Y2Te3 [R-3m], temp. 300 K by ML-r2SCAN+rVV10 => lattice thermal conductivity of a polycrystal with 100 nm grains 2.2 W/m-K
Na6Sc2Sn3S12 [P4_2/mnm], temp. 300 K by ML-r2SCAN+rVV10 => lattice thermal conductivity of a polycrystal with 100 nm grains 0.7 W/m-K
ScSb3S6 [P4_2/mnm], temp. 300 K by ML-r2SCAN => lattice thermal conductivity of a polycrystal with 100 nm grains 1.1 W/m-K
Cd4As2O9 [C2], temp. 300 K by ML-r2SCAN+U => lattice thermal conductivity of a polycrystal with 100 nm grains 1.2 W/m-K